Predictions of a model fitted to DFT for materials that may not exist (not simulated directly).

Calculations on monoclinic indium chromium sulfide (InCrS3) (space group P21/m) with ML-r2SCAN+rVV10 shifted to the HSE06 gap yield a Δn(589 nm) of 0.37.
With ML-r2SCAN+rVV10 shifted to the HSE06 gap, we obtain for LaSbTe4 (space group Cmc21) a Δn(589 nm) of 0.71.
With ML-r2SCAN+rVV10 shifted to the HSE06 gap, we obtain for rhombohedral BaNiAs4O8 (space group R3m) a Δn(589 nm) of 0.075.
Calculations on hexagonal CsPbIO6 (space group P6322) with ML-r2SCAN shifted to the HSE06 gap yield a Δn(589 nm) of 0.098.
Calculations on orthorhombic C5H7Ga3 (space group P212121) with ML-r2SCAN+rVV10 shifted to the HSE06 gap yield a Δn(589 nm) of 0.080.
With ML-r2SCAN shifted to the HSE06 gap, we obtain for orthorhombic rubidium lithium magnesium hydride (RbLiMgH4) (space group Pmmn) a Δn(589 nm) of 0.0215.
Calculations on monoclinic Si10H9BrINAl2 (space group P21) with ML-r2SCAN+rVV10 shifted to the HSE06 gap yield a Δn(589 nm) of 0.209.
Calculations on orthorhombic yttrium rhodium titanium oxide (YRhTiO5) (space group Cmc21) with ML-r2SCAN shifted to the HSE06 gap yield a Δn(589 nm) of 0.133.
With ML-r2SCAN+U shifted to the HSE06 gap, we obtain for NaGdCoWO6 (space group P21) a Δn(589 nm) of 0.059.
Calculations on monoclinic CsBa4(BO3)(PaO4)2 (space group P21/m) with ML-r2SCAN shifted to the HSE06 gap yield a Δn(589 nm) of 0.038.
With ML-r2SCAN+rVV10 shifted to the HSE06 gap, we obtain for KAlSe2F (space group P21/m) a Δn(589 nm) of 0.74.
Calculations on triclinic C19H24N4S3 (space group P1) with ML-r2SCAN+rVV10 shifted to the HSE06 gap yield a Δn(589 nm) of 0.43.